{"compound": "Ba₅CaO₆", "space_group": "#25", "method": "ML-r2SCAN meta-GGA", "mean longitudinal optical phonon energy [meV]": 49.7}
{"compound": "Na₂LiUSe₄", "space_group": "#69", "method": "ML-r²SCAN shifted to the HSE06 gap", "index of refraction at 589 nm": 2.93}
{"compound": "Ti₃FeSi₅RuAu₃", "space_group": "#189", "method": "ML-r2SCAN meta-GGA", "absorption cross section per particle volume (C_abs/V) for a small sphere immersed in water, 400 to 700 nm [μm²/μm³]": 12.0}
{"compound": "BaYCuO₃", "space_group": "#63", "method": "ML-r2SCAN meta-GGA", "optical index n": 2.06}
{"compound": "YNi₂ZnC", "space_group": "#123", "method": "ML-r2SCAN meta-GGA", "solar absorptance of an opaque sample [%]": 45.5}
{"compound": "Zr₃Ir₂CuZn₃", "space_group": "#189", "method": "ML-r2SCAN meta-GGA", "solar absorptance of an opaque sample [%]": 39.7}
{"compound": "cubic Li₂S(110)/orthorhombic SrZrO₃(010) interface", "method": "ML-r²SCAN+rVV10 with HSE06 band edges", "ΔE_c (Li₂S relative to SrZrO₃) [eV]": 0.63}
{"compound": "La₄MnSn₃O₁₃", "space_group": "#173", "system": "at T = 300 K", "method": "ML-r²SCAN+U", "thermal diffusivity α (lattice only) [mm²/s]": 1.06}
{"compound": "Y₃CrCu₂In₃", "space_group": "#189", "method": "ML-r2SCAN meta-GGA", "imaginary part of the interband dielectric function at 3 eV": 12.5}
{"compound": "K₂MgSi", "space_group": "#194", "method": "ML-r2SCAN meta-GGA", "electron eff. mass (ab plane) [m0]": 0.245}
{"compound": "Ti₆Ga₂Ge₄N₃", "space_group": "#15", "method": "ML-r2SCAN meta-GGA", "modulus of elasticity [GPa]": 202}
{"compound": "Fe₂NiSb", "space_group": "#44", "method": "ML-r2SCAN meta-GGA", "stiffness coefficient c33 [GPa]": 202}
{"compound": "W₂GaAu₈", "space_group": "#12", "method": "ML-r2SCAN meta-GGA", "density [g/cm3]": 17.7}
{"compound": "Ba₄TeSe₃", "space_group": "#47", "method": "ML-r²SCAN+rVV10", "T_Debye [K]": 205}
{"compound": "CaNi3B4O10", "space_group": "P1", "method": "ML-HSE06, on the structure from r²SCAN+U, of the electrons alone, at long wavelengths", "optical index n": 1.78}
{"compound": "K₂SeS₃", "space_group": "#62", "system": "at T = 300 K", "method": "ML-r²SCAN+rVV10", "four-phonon scattering as a percentage of all scattering of heat-carrying phonons": 13.8}